KLiZnGeP4 (No. 82) was studied in ML-r2SCAN, where its static dielectric constant ε0 equals 12.

Within ML-r2SCAN and r2SCAN+rVV10, Tl3BiS3 (No. 20) is found to have a static dielectric constant ε0 of 41.

Within ML-r2SCANh, SbTeS2 (No. 1) is found to have a static dielectric constant ε0 of 18.

Sm2Hf2VF18 (No. 160) was studied in ML-r2SCAN+rVV10 and HSE06, where its static dielectric constant ε0 equals 7.

Ag2GeMnO4 (No. 10) was studied in ML-r2SCAN+U and HSE06, where its static dielectric constant ε0 equals 10.

C17H16N2S (No. 2) was studied in ML-r2SCAN, where its static dielectric constant ε0 equals 4.0.

Within ML-HSE06, CsTl4Al5Ti5O20 (No. 81) is found to have a static dielectric constant ε0 of 12.

SrCo2O3 (No. 71) was studied in ML-PBE0, where its static dielectric constant ε0 equals 18.

Within ML-r2SCAN, with HSE06's ε∞, (CO2)3(Cl2) (No. 54) is found to have a static dielectric constant ε0 of 3.8.

Within ML-r2SCAN, Hg4As6O11 (No. 15) is found to have a static dielectric constant ε0 of 10.

Hf4Sn3GeO16 (No. 12) was studied in ML-PBE0, where its static dielectric constant ε0 equals 17.

K2Pb(OH)6 (potassium hexahydroxyplumbate) (No. 148) was studied in ML-r2SCAN, where its static dielectric constant ε0 equals 8.

P10H12C5N2 (P-1) was studied in ML-r2SCAN, where its static dielectric constant ε0 equals 4.6.

BaCu2SnSe3S (No. 1) was studied in ML-r2SCAN and r2SCAN+rVV10, where its static dielectric constant ε0 equals 12.

Within ML-r2SCAN, SrAlB3O7 (No. 67) is found to have a static dielectric constant ε0 of 9.

LiNbTeO6 (P-421m) was studied in ML-r2SCAN, where its static dielectric constant ε0 equals 32.